Surrogate-model predictions

| Formula | Theory | Remark | Separation work [J m⁻²] |
|---|---|---|---|
| cubic TiC (100)/monoclinic InNbO$_4$ (11$\bar{1}$) interface | surrogate r2SCAN+rVV10 | this method failed a lab check: work of separation | 1.27 |
| tetragonal PaAs$_2$ (001)/hexagonal Al$_5$C$_3$N (0001) interface | surrogate r2SCAN+rVV10 | this method failed a lab check: work of separation | 0.57 |
| hexagonal NbN (10$\bar{1}$0)/cubic Sc$_3$InN (110) interface | surrogate r2SCAN+rVV10 | - | 2.45 |
| rhombohedral Ni$_3$C (11$\bar{2}$3)/tetragonal HfO$_2$ (001) interface | surrogate r2SCAN+rVV10 | this method failed a lab check: work of separation | 1.53 |
| monoclinic Sr$_2$B$_2$O$_5$ (001)/cubic Sr$_3$BiN (110) interface | surrogate r2SCAN+rVV10 | - | 0.9 |
| hexagonal NiAs (10$\bar{1}$0)/monoclinic Ta$_6$S (001) interface | surrogate r2SCAN+rVV10 | - | 4.04 |
| cubic ThRh$_3$ (100)/cubic Ra (100) interface | surrogate r2SCAN+rVV10 | - | 2.54 |
| Fm-3m LaMg3(100) on Fd-3m LaNi2(100) | surrogate r2SCAN+rVV10 | - | 2.43 |